TaIrSi (F-43m) by ML-DFT-HSE06 => estimated band gap 1.57 eV
Ac3AsS3 (R3c, #161) by ML-GW (G₀W₀@r2SCAN) => estimated band gap 2.14 eV